Estimated by a model fitted to DFT

[surrogate HSE06] corundum (Al2O3), Ga–Fe defect pair (Ga_{Al}–Fe_{Al}) (remark: shallow levels aren't counted): transition level above valence band (-1/-2) = 7.46 eV